orthorhombic Ag2Al2MoO9Pb2 (#33) was studied in ML-DFT (r2SCAN), where its static dielectric constant equals 16.